Machine-learning estimates, not calculations

{"formula": "orthorhombic Y3Ge4 (001) deposited on hexagonal GaS (0001)", "xc": "surrogate r²SCAN+rVV10", "remark": "this method failed a lab check: work of separation", "work of separation [J/m²]": 0.64}
{"formula": "hexagonal CoSn (10-10) deposited on hexagonal GaN (10-10)", "xc": "surrogate r²SCAN+rVV10", "remark": "this method failed a lab check: work of separation", "work of separation [J/m²]": 1.88}
{"formula": "Pt3Sn (111)/B-terminated aluminium diboride-structured NbB2 (0001)", "xc": "surrogate r²SCAN+rVV10", "remark": "this method has passed no lab check, and failed one on pairs that react", "work of separation [J/m²]": 2.98}
{"formula": "Pm-3m TmIn3(100) on Cmcm NbB(010)", "xc": "surrogate r²SCAN+rVV10", "work of separation [J/m²]": 4.03}
{"formula": "Cd (0001)/Sr-terminated orthorhombic perovskite-structured SrZrO3 (010)", "xc": "surrogate r²SCAN+rVV10", "remark": "this method failed a lab check: a work of adhesion's change between two substrates", "work of separation [J/m²]": 0.71}
{"formula": "tetragonal NbP (103) deposited on trigonal SnS2 (0001)", "xc": "surrogate r²SCAN+rVV10", "remark": "this method failed a lab check: work of separation", "work of separation [J/m²]": 0.33}
{"formula": "hexagonal MoP (10-11) deposited on hexagonal TaSi2 (0001)", "xc": "surrogate r²SCAN+rVV10", "work of separation [J/m²]": 4.3}
{"formula": "orthorhombic K2PtS2 (011) deposited on rhombohedral CuRhO2 (11-20)", "xc": "surrogate r²SCAN+rVV10", "work of separation [J/m²]": 1.07}
{"formula": "orthorhombic HfGe2 (010) deposited on hexagonal Zr5Si3 (10-10)", "xc": "surrogate r²SCAN+rVV10", "work of separation [J/m²]": 3.86}
{"formula": "tetragonal TiAlN2 (001) [rock salt (100)] deposited on cubic K2Se (111)", "xc": "surrogate r²SCAN+rVV10", "remark": "this method failed a lab check: work of separation", "work of separation [J/m²]": 0.37}
{"formula": "rhombohedral YOF (0001) deposited on cubic Si (100)", "xc": "surrogate r²SCAN+rVV10", "work of separation [J/m²]": 0.68}
{"formula": "cubic YMg (110) deposited on hexagonal Ta4AlC3 (0001)", "xc": "surrogate r²SCAN+rVV10", "work of separation [J/m²]": 3.1}
{"formula": "tetragonal V3B2 (100) deposited on orthorhombic LaYO3 (001)", "xc": "surrogate r²SCAN+rVV10", "remark": "this method failed a lab check: work of separation", "work of separation [J/m²]": 2.12}
{"formula": "tetragonal Cr5B3 (001) deposited on cubic CoSi2 (110)", "xc": "surrogate r²SCAN+rVV10", "work of separation [J/m²]": 5.04}
{"formula": "tetragonal Sn (101) deposited on cubic K (110)", "xc": "surrogate r²SCAN+rVV10", "work of separation [J/m²]": 1.02}
{"formula": "cubic ZrRu (110) deposited on cubic ThRh3 (110)", "xc": "surrogate r²SCAN+rVV10", "work of separation [J/m²]": 4.43}
{"formula": "Ir (111)/MnP-structured PdSi (111)", "xc": "surrogate r²SCAN+rVV10", "remark": "this method has passed no lab check, and failed one on pairs that react", "work of separation [J/m²]": 3.67}
{"formula": "Cmcm ZrSi(001) on Cmcm HfSi2(021)", "xc": "surrogate r²SCAN+rVV10", "work of separation [J/m²]": 2.62}
{"formula": "rhombohedral CaGa2As2 (10-14) deposited on tetragonal CsN3 (112)", "xc": "surrogate r²SCAN+rVV10", "work of separation [J/m²]": 0.53}
{"formula": "tetragonal CuAl2 (101) deposited on cubic TiIr3 (111)", "xc": "surrogate r²SCAN+rVV10", "work of separation [J/m²]": 4.36}
{"formula": "Be (0001)/zabuyelite-structured Li2CO3 (001)", "xc": "surrogate r²SCAN+rVV10", "remark": "this method failed a lab check: a work of adhesion's change between two substrates", "work of separation [J/m²]": 0.29}
{"formula": "cubic Li2AgSb (100) deposited on tetragonal Ba2SnO4 (001)", "xc": "surrogate r²SCAN+rVV10", "work of separation [J/m²]": 0.84}
{"formula": "Rh (111)/TaN (001) (rock salt type)", "xc": "surrogate r²SCAN+rVV10", "remark": "this method has passed no lab check, and failed one on pairs that react", "work of separation [J/m²]": 4.59}
{"formula": "Nb(110) on Sr-ended SrSnO3(010) (orthorhombic perovskite structure)", "xc": "surrogate r²SCAN+rVV10", "remark": "this method failed a lab check: a work of adhesion's change between two substrates", "work of separation [J/m²]": 1.39}
{"formula": "cubic Co (100) deposited on cubic RbBr (100)", "xc": "surrogate r²SCAN+rVV10", "remark": "this method failed a lab check: work of separation", "work of separation [J/m²]": 0.27}
{"formula": "tetragonal FePt (100) deposited on rhombohedral RbLuS2 (10-14)", "xc": "surrogate r²SCAN+rVV10", "remark": "this method failed a lab check: work of separation", "work of separation [J/m²]": 1.24}
{"formula": "monoclinic As2Te3 (201) deposited on rhombohedral SrCN2 (01-12)", "xc": "surrogate r²SCAN+rVV10", "work of separation [J/m²]": 0.25}
{"formula": "orthorhombic Ba2ZnBi2 (010) deposited on cubic Rb2TeCl6 (100)", "xc": "surrogate r²SCAN+rVV10", "work of separation [J/m²]": 0.31}
{"formula": "cubic BaMoO3 (100) deposited on cubic HoHg (110)", "xc": "surrogate r²SCAN+rVV10", "work of separation [J/m²]": 2.53}
{"formula": "Cmcm Hf3AlN(010) on Pm-3m YZn(111)", "xc": "surrogate r²SCAN+rVV10", "work of separation [J/m²]": 3.2}
{"formula": "orthorhombic Mo2C (010) deposited on hexagonal Pt2B (0001)", "xc": "surrogate r²SCAN+rVV10", "work of separation [J/m²]": 4.07}
{"formula": "monoclinic Pt6Si5 (001) deposited on tetragonal ZrSiSe (001)", "xc": "surrogate r²SCAN+rVV10", "work of separation [J/m²]": 0.9}